A fitted model's guesses for materials that may not exist.

ML-r2SCAN on a learned potential's paths run on tetragonal BiGa4Mg5 [P4/mmm], Ga hopping between interstitial positions, path: the easiest finished: migration barrier = 0.17 eV
ML-HSE06 on a learned potential's paths run on trigonal GeY4Te7 [P-3m1], migration of the Te vacancy, ion charge: -2, path: the easiest finished: migration barrier = 1.44 eV
ML-r2SCAN on a learned potential's paths run on Ga3LuP4 [P-43m], Lu migration by the interstitial mechanism, charge: 3, path: the easiest finished: migration barrier = 1.24 eV
ML-r2SCAN+U on a learned potential's paths run on rhombohedral K2HfB2O6 [R-3m], O hopping between interstitial positions, path: the easiest finished: migration barrier = 1.01 eV
ML-r2SCAN on a learned potential's paths run on cubic Mn3CdSe4 [P-43m], Se hopping between interstitial positions, path: the easiest finished: migration barrier = 0.39 eV
ML-r2SCAN on a learned potential's paths run on monoclinic AuSr6N [C2/m], N hopping between interstitial positions, path: the easiest finished: migration barrier = 0.75 eV
ML-r2SCAN+rVV10 on a learned potential's paths run on monoclinic ordered InAs0.25P0.75 [Cm], migration of the In vacancy, ion charge: 2, path: the easiest finished: migration barrier = 1.46 eV
ML-r2SCAN on a learned potential's paths run on tetragonal SnZrO4 [I-4m2], O hopping between interstitial positions, path: the easiest finished: migration barrier = 1.33 eV
ML-HSE06 on a learned potential's paths run on orthorhombic CuLiS2 [Cccm], S hopping between interstitial positions, path: the easiest finished: migration barrier = 0.57 eV
ML-HSE06 on a learned potential's paths run on monoclinic yttrium zirconate [P21/c], migration of the Y vacancy, ion charge: 3, path: the easiest finished: migration barrier = 2.01 eV
ML-r2SCAN on a learned potential's paths run on hexagonal Sc5Ge3 [P63/mcm], migration of the Sc vacancy, path: the easiest finished: migration barrier = 1.33 eV
ML-r2SCAN+rVV10 on a learned potential's paths run on orthorhombic Sn2Mg5As6 [Pbam], migration of the Mg vacancy, ion charge: 2, path: the easiest finished: migration barrier = 0.55 eV